Surrogate-model predictions for materials that may not exist (not simulated directly):

an ML model of a learned potential run on amorphous Si96Y4 oxynitride with 35% N finished: mass density (ρ) = 2.69 g cm⁻³
an ML model of a learned potential run on Ge11Al7Se63Te19 glass finished: mass density (ρ) = 4.40 g cm⁻³
an ML model of a learned potential run on Sb27Si11Ga12Te37Se13 glass finished: mass density (ρ) = 5.14 g cm⁻³
an ML model of a learned potential run on amorphous Al69Se31 oxide finished: mass density (ρ) = 3.30 g cm⁻³
an ML model of a learned potential run on amorphous Ge50Ta44Y6 oxide finished: mass density (ρ) = 5.03 g cm⁻³
an ML model of a learned potential run on amorphous As37Ge7Se51S5 finished: mass density (ρ) = 4.09 g cm⁻³
an ML model of a learned potential run on amorphous Al54Mg42Sc4 oxide finished: mass density (ρ) = 2.92 g cm⁻³
an ML model of a learned potential run on amorphous Ge47Si21Se24S8 finished: mass density (ρ) = 4.10 g cm⁻³
an ML model of a learned potential run on Si0.88Sc0.07Al0.05O1.316N0.416 glass finished: mass density (ρ) = 2.55 g cm⁻³
an ML model of a learned potential run on amorphous Sr0.43Si0.32Mg0.25OxNy (N/(N+O) = 0.23) finished: mass density (ρ) = 3.69 g cm⁻³
an ML model of a learned potential run on Te48Sb6S46 glass finished: mass density (ρ) = 4.49 g cm⁻³
an ML model of a learned potential run on amorphous Si53Al43Ti4 oxide finished: mass density (ρ) = 2.43 g cm⁻³
an ML model of a learned potential run on Sb11As19Si4S66 glass finished: mass density (ρ) = 2.98 g cm⁻³
an ML model of a learned potential run on Si0.63Al0.34Sr0.03O1.035N0.51 glass finished: mass density (ρ) = 2.78 g cm⁻³
an ML model of a learned potential run on As49Ge7Se44 glass finished: mass density (ρ) = 4.27 g cm⁻³
an ML model of a learned potential run on Si0.54Sr0.33Ta0.13O1.036N0.466 glass finished: mass density (ρ) = 4.13 g cm⁻³